Rough figures, taken from calculations and perturbed at random

| Crystal | Space group | System | Theory | Remark | Result |
|---|---|---|---|---|---|
| HfZrO4 | Pc | one Y atom in place of a host Zr atom next to the Sc_Hf substitutional defect, an ordered alloy | approximate HSE06 | the host may rearrange around Sc_Hf–Y_Zr(+1); the host may rearrange around Sc_Hf(+1) | binding energy (positive if they attract) (Sc_Hf(+1) + Y_Zr(0) → Sc_Hf–Y_Zr(+1)) 0.77 eV |
| beta-Ga2O3 | C2/m | Mg substituting for Ga adjacent to a single N atom replacing O | approximate HSE06 | Mg_Ga–N_O(+1) is lower with its parts further apart; Mg_Ga–N_O(+1) has rearranged away from the named sites; the host may rearrange around Mg_Ga–N_O(+1) | (+1/0) level measured from the valence band maximum 2.35 eV |
| diamond cubic Si | Fd-3m | Sn on Si's site next to interstitial Si | approximate HSE06 | - | ε(+2/0) − E_V 0.75 eV |
| 4H-SiC | - | complex of an Al_Si substitution and a B_Si substitution | approximate HSE06 | - | complex binding energy, Al_Si(-1) + B_Si(-1) → Al_Si–B_Si(-2) -0.05 eV |